Machine-learning estimates, not calculations

We ran ML-predicted r2SCAN on interstitial N diffusion in HfO2 (P21/c) (monoclinic, charge +3) and found that its migration barrier is 1.94 eV.
When the I_O–V_O complex with charge +3 in β-Ga2O3 is calculated with ML-r2SCAN, the hopping barrier for long-range diffusion is 2.51 eV.
When Cl_O bound to a nearest-neighbour O vacancy in charge state +1 in ZrO2 (tetragonal) is calculated with ML-r2SCAN, the migration barrier is 2.43 eV.
When one Cl atom in an interstitial position with substitutional N on the O site as its nearest neighbour in rutile SnO2 is calculated with surrogate HSE06 (remark: shallow levels aren't counted), the E(+4/+2) − E_VBM is 0.37 eV.
We ran ML-predicted HSE06 on a complex of a F_Si substitution and nitrogen in place of one silicon atom in 3C-SiC (F-43m) (remark: shallow levels aren't counted) and found that its +3/+2 ionization level above the VBM is 0.26 eV.
We ran ML-estimated r2SCAN on vacancy-mediated niobium diffusion in In2O3 (Ia-3) (bixbyite, on In's site, paired with a vacancy of In, charge -1) and found that its migration enthalpy is 3.07 eV.
We ran estimated HSE06 on a complex of substitutional arsenic on the zirconium sublattice and carbon on the hafnium site in HfZrO4 (Pc) (an ordered alloy) and found that its binding energy (positive if they attract) (As_Zr(-1) + C_Hf(0) → As_Zr–C_Hf(-1)) is 1.11 eV.
We ran ML-HSE06 on a cobalt interstitial paired with an iron atom at an interstitial site in Si-I and found that its pair binding energy for a Fermi level at the conduction band's bottom is 0.34 eV.
When C on O's site next to Sn on Al's site in α-Al2O3 is calculated with estimated HSE06 (remark: shallow levels aren't counted), the +1/0 level, VBM-referenced is 2.84 eV.
We ran surrogate HSE06 on substitutional Na on the Ca site with C at a site normally held by F as its nearest neighbour in fluorite CaF2 (remark: shallow levels aren't counted) and found that its E(-1/-2) − E_VBM is 5.87 eV.
When As on Te's site next to Li on Cd's site in zinc-blende CdTe is calculated with ML-HSE06 (remark: shallow levels aren't counted), the E(-1/-2) − E_VBM is 0.67 eV.
When the first-neighbour pair formed by O occupying one Ge site and a single N atom replacing Ge in germanium is calculated with ML-predicted HSE06 (remark: shallow levels aren't counted), the 0/-1 level, VBM-referenced is 0.68 eV.
We ran estimated r2SCAN on Au migration by the interstitial mechanism in LaAlO3 (R-3c) (rhombohedral, charge +3) and found that its kinetic barrier to long-range diffusion is 2.18 eV.
When the nearest-neighbour pair of As occupying one In site and the As_In substitutional defect in zinc-blende InP is calculated with ML-predicted HSE06, the binding energy (positive if they attract) (As_In(+1) + As_In(+1) → As_In–As_In(+2)) is 0.34 eV.
We ran ML-HSE06 on a complex of Y at a site normally held by Sn and a single In atom replacing Sn at nearest-neighbour separation in litharge-type SnO and found that its fixed-charge binding energy for In_Sn(-1) + Y_Sn(+1) → In_Sn–Y_Sn(0) is 0.24 eV.
We ran estimated HSE06 on a single Ti atom replacing W immediately neighbouring the Cl_S substitutional defect in 2H-WS2 (remark: shallow levels aren't counted) and found that its 0/-1 thermodynamic level (from VBM) is 0.16 eV.